Surrogate-model predictions

Crystal; Space group; System; Method; Remark; Result
wurtzite GaN; P63mc; complex of Ag in place of one Ga atom and Cd at a Ga site; surrogate HSE06; shallow levels aren't counted; transition level above valence band (-1/-2) 1.34 eV
zinc-blende GaP; -; single Al atom replacing Ga with the Fe_Ga substitutional defect as its nearest neighbour; ML-predicted HSE06; shallow levels aren't counted; ε(0/-1) above the valence band maximum 0.84 eV
zinc-blende GaAs; -; Cl on As's site next to Te on As's site; estimated HSE06; shallow levels aren't counted; ε(+3/+1) − E_V 0.62 eV
polar orthorhombic HfO2; Pca21; nearest-neighbor pair of an O atom at an interstitial site and B at a Hf site; ML-estimated HSE06; shallow levels aren't counted; energy of the +1/0 transition above the valence band top 1.42 eV
rutile GeO2; -; Sb on the Ge site next to a Mn interstitial; estimated HSE06; shallow levels aren't counted; +5/+4 charge-state transition energy above the VBM 0.13 eV
monoclinic ZrO2; -; interstitial F next to a Li_i interstitial; ML-predicted HSE06; shallow levels aren't counted; transition level above valence band (+1/0) 1.08 eV
beta-Si3N4; -; substitutional P on the Si sublattice paired with a N_i interstitial; ML-estimated HSE06; shallow levels aren't counted; +2/+1 level relative to the VBM 0.53 eV
rock-salt MgO; -; interstitial F adjacent to K at a site normally held by Mg; ML-HSE06; shallow levels aren't counted; energy of the -1/-2 transition above the valence band top 1.86 eV